Within ML-r2SCAN+U+rVV10, KCe₂Cl₆ (C2/c) is found to have a m_h of 19.0 m_0.
amorphous Si-Al-B-Ti-O (cation ratio Si:Al:B:Ti = 35:27:20:18) was studied in ML-r2SCAN+rVV10 (remark: a learned potential made the glass), where its formation energy equals -2.97 eV atom⁻¹.
Within ML-r²SCAN, Si(SO₃)₂ (Cc) (remark: without LO-TO splitting) is found to have a highest optical phonon frequency at Γ of 1199 1/cm.
Within ML-HSEsol, TlAgNb₄P₂Se₂₀ (P1) is found to have an ε(0) of 11.1.